All results below come from a machine-learned surrogate that estimates what the named method would give; none is a calculation or measurement. Some random noise has been added.

The surrogate HSE06 prediction for the pair binding energy (positive = bound) for neutral pair from neutral constituents of Ba on Ge's site next to S on Ge's site in diamond-cubic Ge (Fd-3m) is about 3.04 eV.
For the binding energy Eb (positive means attraction) for neutral pair from neutral constituents for the Zr_i-W_i complex in zinc-blende SiGe (F-43m, an ordered alloy), the surrogate HSE06 value is 1.36 eV.
Estimated pairing energy (neutral pair from neutral constituents, energy cost of separating the pair) for S_Ge-La_Ge in zincblende SiGe (ordered arrangement of the alloy atoms) (surrogate HSE06): 1.51 eV.
Evaluating the neutral-interstitial binding energy for the complex formed when Mn at an interstitial site joins a vacancy with three Zn on neighbouring lattice sites in α-Ge with surrogate HSE06 gives 1.8 eV.
Checked the surrogate HSE06 E_bind (neutral defects, positive means attraction) for Ta_Si-Ni_Si in silicon and got 2.2 eV.
The E_b for neutral pair from neutral constituents (positive if bound) for the Sb_Ge–P_Si complex in zinc-blende Si0.5Ge0.5 (an ordered alloy), according to surrogate HSE06, is 0.8 eV.
When the B$_\text{Si}$-Fe$_\text{Ge}$ complex in zinc-blende Si$_{0.5}$Ge$_{0.5}$ (chemically ordered alloy) is treated with surrogate HSE06, the E$_{bind}$ (positive means attraction) for neutral pair from neutral constituents is 0.6 eV.
